| Formula | Space group | Method | max. plasma freq. [eV] |
|---|---|---|---|
| niobium nickel boride Nb<sub>2</sub>NiB<sub>2</sub> | #65 | ML-r2SCAN | 4.52 |